| formula | space group | theory | intensity reflection coefficient at 650 nm [%] |
|---|---|---|---|
| GaCu₅Zr | P4/mmm | ML-DFT (r2SCAN) | 57.3 |
| Bi₈AsSe₄S₃ | I4̄2m | ML-DFT (r2SCAN) | 49.8 |
| Pd₂Ca₂Si | P4/nmm | ML-DFT (r2SCAN) | 58.3 |
| Ag₆GeO₈S | I4₁/amd | ML-DFT (r2SCAN) | 20.0 |
| Sc₃Si₄Bi₃ | Pmmm | ML-r²SCAN+rVV10 | 61.2 |
| LaMg3Ga2 | Immm | ML-DFT (r2SCAN) | 62.2 |
| LaMg2Ag4Tl | R-3m | ML-DFT (r2SCAN) | 62.7 |
| ScGaP | Pnma | ML-DFT (r2SCAN) | 46.2 |
| VZnNi3GeIr | I4/mmm | ML-DFT (r2SCAN) | 61.5 |
| RhMnZrHf | P4mm | ML-DFT (r2SCAN) | 52.5 |
| F5ThAg4 | P4/mmm | ML-DFT (r2SCAN) | 34.6 |
| Zn₆V₂Fe | P6/mmm | ML-DFT (r2SCAN) | 56.3 |
| Sc₂PLi₃ | R3̄m | ML-DFT (r2SCAN) | 42.0 |
| Sc₇Fe₉Te₅Rh₂ | P4/m | ML-DFT (r2SCAN) | 49.4 |
| Zn₆Au₅Ag | Immm | ML-DFT (r2SCAN) | 76.2 |
| NiHf₃N | Cmcm | ML-DFT (r2SCAN) | 54.4 |
| AlGaIrFe | Pmmm | ML-DFT (r2SCAN) | 53.6 |
| RuPd₆W | Amm2 | ML-DFT (r2SCAN) | 68.4 |
| Co₅Pd₂Mg | I4/mmm | ML-DFT (r2SCAN) | 67.6 |
| InYIr₂Mg₄ | P6̄m2 | ML-DFT (r2SCAN) | 51.8 |
| YMnScB₂ | I4̄m2 | ML-DFT (r2SCAN) | 49.1 |
| Rh₂Ni₂Fe₈Y | I4/mmm | ML-DFT (r2SCAN) | 58.5 |
| Ir₁₃Fe₃ | Amm2 | ML-DFT (r2SCAN) | 72.0 |
| Mg₆Be₄Ge₅Rh₅ | I4/mmm | ML-DFT (r2SCAN) | 50.7 |